Learned estimates of DFT results for materials that may not exist (not first-principles results).

ML-DFT (r2SCAN) gives Mg3Cu2Au3 (P-62m) an optical reflectivity R at 450 nm of 69.4 %. ML-DFT (r2SCAN) gives Ba2InNbO6 (Fmm2) an electron DOS effective mass of 4.4 mₑ.